Surrogate-model predictions

Within ML-estimated HSE06, the La_Ga-V_Ga complex in zinc-blende GaAs is found to have a fixed-charge binding energy for La_Ga(0) + v_Ga(-2) → La_Ga–v_Ga(-2) of 0.52 eV. Within ML-predicted HSE06, C on Si's site next to interstitial Si in diamond cubic Si (Fd-3m) is found to have a binding energy of the +2 complex of 0.77 eV.